CdSe(0001) contacted by YGa by ML-r2SCAN with HSE06 band edges (remark: this method failed a lab check) → Schottky barrier Φn -0.61 eV
a-Lu₂O₃-ZnO-B₂O₃ (molar ratio 76.4:18.2:5.5) by ML-r2SCAN+rVV10 (remark: a learned potential made the glass) → E-modulus 114 GPa
orthorhombic BaGa₂Te₄(023) (space group Cccm) by ML-r2SCAN+rVV10 → E_vac − E_VBM 5.42 eV
film of hexagonal Nb₃Te₄(112̄0) on cubic InAs(110) by ML-r2SCAN+rVV10 with HSE06 band edges (remark: this method failed a lab check) → Schottky barrier Φn -0.30 eV
triclinic Y₈Sc₇MoO₂₄ (space group P1̄) by ML-r2SCAN, averaged at 300 K, over all directions → average hole effective mass 18.8 m0
cubic LaLuO₃ (space group I4̄3d), vacancy-mediated oxygen self-diffusion, ion charge: -2, path: the easiest by ML-HSE06 on a learned potential's paths → diffusion barrier 0.47 eV
tetragonal LaPtMoSi₂ (space group I4̄m2) by ML-DFT-r2SCAN → formation energy -0.85 eV per atom
monoclinic Gd₃AsSO₃·7H₂O (space group P2₁) by ML-DFT-r2SCAN → hole effective mass 9.6 m0
PdH on AlGaAs2(110) by ML-DFT-r2SCAN → interface energy -0.23 J/m2
amorphous Hf24S54Te22 by ML-r2SCAN+rVV10 (remark: a learned potential made the glass) → mass density 5.99 g/cm^3
orthorhombic Tb(SeO₃)Br (space group Pnma) by ML-DFT-HSE06 → static dielectric constant 8.5
monoclinic AgCuZnSiSe₄ (space group Pc), hydrogen interstitial by an ML model of the study of a defect (r2SCAN, against HSE06's band edges) (remark: further charges may be stable) → defect formation energy at mid-gap under the most favorable growth conditions 1.78 eV
BP(110) contacted by ZrNi₂Si₂ by ML-DFT-r2SCAN → interface energy 1.77 J/m2
tetragonal GaPO₄ (space group P4̄m2) by ML-DFT-r2SCAN → hole effective mass 3.9 m0
tetragonal Ti₃Ir₄Al (space group P4/mmm) by ML-r2SCAN, quasi-harmonic to first order → average linear CTE at 300 K (r2SCAN) 8.0 ppm/°C
film of Ni₃Cr on SiO₂ by ML-DFT-r2SCAN (remark: a learned potential made the glass; this method failed a lab check) → gate electrode EWF 4.34 eV